* Sr2SiTe2O2 (space group P-31m): ML-r2SCAN+rVV10 phonon free energy Fph(200 K) 20.2 meV atom⁻¹